{"formula": "monoclinic Sr2YBiSe5", "sg": "C2/m", "xc": "ML-r2SCAN, quasi-harmonic to first order", "r2SCAN-calculated average linear thermal expansivity at T = 300 K [ppm/K]": 13.9}
{"formula": "hexagonal Cu6Bi3Pd9Au2", "sg": "P6_3/mmc", "xc": "ML-r2SCAN, quasi-harmonic to first order", "r2SCAN-calculated average linear thermal expansivity at T = 300 K [ppm/K]": 16.0}
{"formula": "Sc6Pt5", "sg": "Immm", "xc": "ML-r2SCAN, quasi-harmonic to first order", "r2SCAN-calculated average linear thermal expansivity at T = 300 K [ppm/K]": 11.0}
{"formula": "cubic K2UZrO6", "sg": "Fm-3m", "xc": "ML-r²SCAN", "average linear thermal expansivity at T = 300 K [ppm/K]": 7.9}
{"formula": "cubic VN", "sg": "Fm-3m", "xc": "ML-r2SCAN, quasi-harmonic to first order", "r2SCAN-calculated average linear thermal expansivity at T = 300 K [ppm/K]": 7.2}
{"formula": "rhombohedral Y3Hf2Ti12N7", "sg": "R3", "xc": "ML-r2SCAN, quasi-harmonic to first order", "r2SCAN-calculated average linear thermal expansivity at T = 300 K [ppm/K]": 6.5}
{"formula": "orthorhombic MgZnS2", "sg": "Pmc2_1", "xc": "ML-r²SCAN", "average linear thermal expansivity at T = 300 K [ppm/K]": 6.1}
{"formula": "cubic Sc10Al3BiSb12", "sg": "Pm-3", "xc": "ML-r2SCAN+rVV10", "average linear thermal expansivity at T = 300 K [ppm/K]": 10.1}